# Approximate values from a learned model for known or invented materials (not calculations)

formula, functional, remark, modulus of elasticity [GPa]
glassy Ba35Al5Se60 (at.%), ML-r2SCAN+rVV10, a learned potential made the glass, 27.9